Estimates from a network trained on simulations (not calculations):

ML-r²SCAN+rVV10 run on Fm-3m RbF(100) on Pn-3m Ag2O(110) (remark: this method failed a lab check) finished: ideal work of separation = 0.6 J/m2